1. Cu$_4$O$_8$RaSr (Pmmm, No. 47): ML-HSE mean atomic volume 14.9 Å³ per atom
2. NiNpS$_3$Sr (Cmcm, No. 63): ML-r²SCAN mean atomic volume 21.5 Å³ per atom